Machine-learning estimates, not calculations

Compound	Method	Remark	Work of separation [J/m²]
fcc Cu (110)/pyrite-type PdAs2 (110)	ML-predicted r2SCAN+rVV10	-	2.25
C2221 Y3TaO7(010) on Pnma CaTiO3(010)	ML-predicted r2SCAN+rVV10	-	1.27
L-Mg2NF (001)/cubic MgAl2O4 (100)	ML-predicted r2SCAN+rVV10	-	1.6
tetragonal BiOCl (001)/cubic ZnGa2O4 (100)	ML-predicted r2SCAN+rVV10	-	0.44
hexagonal NiAs (10-10)/bcc Na (100)	ML-predicted r2SCAN+rVV10	-	1.46
fcc Ni (111)/cubic GaN (111)B	ML-predicted r2SCAN+rVV10	this method failed a lab check: work of separation	3.03
Nb(110) on BaWO4(001) (scheelite structure)	ML-predicted r2SCAN+rVV10	this method failed a lab check: a work of adhesion's change between two substrates	1.47
P-6m2 TaN(11-20) on Pnma SrCO3(001)	ML-predicted r2SCAN+rVV10	this method failed a lab check: work of separation	1.73
Mg(0001) on GeO2(0001) (quartz structure)	ML-predicted r2SCAN+rVV10	this method failed a lab check: a work of adhesion's change between two substrates	0.4
tetragonal CoGa3 (001)/hexagonal Mg (10-11)	ML-predicted r2SCAN+rVV10	-	2.34
Fm-3m ThN(111) on P63/mmc Hf(0001)	ML-predicted r2SCAN+rVV10	-	3.47
tetragonal ZnGeP2 (100)/tetragonal Sr2ZnN2 (001)	ML-predicted r2SCAN+rVV10	-	1.35
hexagonal Ti5Si3 (0001)/trigonal Tm2O2S (0001)	ML-predicted r2SCAN+rVV10	this method failed a lab check: work of separation	2.27
Cmcm CrB(010) on Pnma YCuS2(100)	ML-predicted r2SCAN+rVV10	this method failed a lab check: work of separation	1.69
L21 Co2FeAl (100)/PbFCl-type LaSF (101)	ML-predicted r2SCAN+rVV10	this method failed a lab check: work of separation	2.08
orthorhombic HfSi2 (010)/tetragonal PtS (110)	ML-predicted r2SCAN+rVV10	this method failed a lab check: work of separation	3.43